ML-HSE06 + SOC predicts that the GaAs–In<sub>0.4375</sub>Al<sub>0.5</sub>Ga<sub>0.0625</sub>As heterointerface on InP(001) has an estimated E<sub>g</sub>(In<sub>0.4375</sub>Al<sub>0.5</sub>Ga<sub>0.0625</sub>As) of 1.40 eV.
ML-HSE06 + SOC predicts that InAs0.1875P0.8125/Si on InP(110) has an estimated E<sub>g</sub>(Si) of 0.427 eV.
ML-HSE06 + SOC gives the In<sub>0.1875</sub>Ga<sub>0.8125</sub>As<sub>0.25</sub>Sb<sub>0.75</sub>–Zn<sub>0.3125</sub>Mg<sub>0.6875</sub>S<sub>0.3125</sub>Te<sub>0.6875</sub> heterointerface on In<sub>0.875</sub>Al<sub>0.125</sub>As(001) an estimated E<sub>g</sub>(Zn<sub>0.3125</sub>Mg<sub>0.6875</sub>S<sub>0.3125</sub>Te<sub>0.6875</sub>) of 2.36 eV.
ML-HSE06 + SOC gives the GeSn (Sn fraction 0.125)–InGaP (In fraction 0.5) heterointerface on Ge(001) an estimated E<sub>g</sub>(In<sub>0.5</sub>Ga<sub>0.5</sub>P) of 1.82 eV.
ML-HSE06 + SOC predicts that the InAlSb (In fraction 0.25)–GaAsSb (Sb fraction 0.125) heterointerface on GaSb(001) has an estimated E<sub>g</sub>(GaAs<sub>0.875</sub>Sb<sub>0.125</sub>) of 0.221 eV.
ML-HSE06 + SOC predicts that the CdS–AlAsSb (Sb fraction 0.75) heterointerface on AlSb(001) has an estimated E<sub>g</sub>(AlAs<sub>0.25</sub>Sb<sub>0.75</sub>) of 1.37 eV.
ML-HSE06 + SOC predicts that the MgSSe (Se fraction 0.4375)–Al<sub>0.6875</sub>Ga<sub>0.3125</sub>As<sub>0.375</sub>Sb<sub>0.625</sub> heterointerface on InP(001) has an estimated E<sub>g</sub>(Al<sub>0.6875</sub>Ga<sub>0.3125</sub>As<sub>0.375</sub>Sb<sub>0.625</sub>) of 1.45 eV.
ML-HSE06 + SOC predicts that the InGaP (In fraction 0.75)–GaAs heterointerface on GaAs(001) has an estimated E<sub>g</sub>(GaAs) of 1.30 eV.
ML-HSE06 + SOC predicts that Zn0.8125Cd0.1875S/ZnS on Hg0.8125Cd0.1875S(110) has an estimated E<sub>g</sub>(ZnS) of 1.45 eV.
ML-HSE06 + SOC gives In0.75Ga0.25As0.8125Sb0.1875/In0.0625Al0.9375Sb on AlP0.0625Sb0.9375(001) an estimated E<sub>g</sub>(In<sub>0.0625</sub>Al<sub>0.9375</sub>Sb) of 1.43 eV.
ML-HSE06 + SOC predicts that In0.875Ga0.125As/In0.3125Al0.6875As on In0.75Al0.25As(001) has an estimated E<sub>g</sub>(In<sub>0.3125</sub>Al<sub>0.6875</sub>As) of 1.49 eV.
ML-HSE06 + SOC predicts that the AlAs–AlAsP (P fraction 0.25) heterointerface on Al<sub>0.625</sub>Ga<sub>0.375</sub>P(110) has an estimated E<sub>g</sub>(AlAs<sub>0.75</sub>P<sub>0.25</sub>) of 1.59 eV.